Estimated by a model fitted to DFT

[ML-HSE06] wurtzite GaN, interstitial Be next to interstitial F: pair binding energy for a Fermi level at the valence band's top = 0.16 eV
[ML-estimated HSE06] wurtzite ZnO, nearest-neighbor pair of a Ni atom at an interstitial site and an extra, interstitial Ni atom: Fermi-level-dependent binding energy at the valence band's top = -1.94 eV
[ML-HSE06] monoclinic HfO2 [P21/c], nearest-neighbour pair of Li at an interstitial site and an extra O atom between lattice sites: binding energy for Li_i(+1) + O_i(0) → Li_i–O_i(+1) = 0.25 eV
[ML-estimated HSE06] 2H-AlN, complex of the Y-on-Al substitution and the As_N substitutional defect at nearest-neighbour separation: pair binding energy (As_N(0) + Y_Al(0) → As_N–Y_Al(0)) = -0.19 eV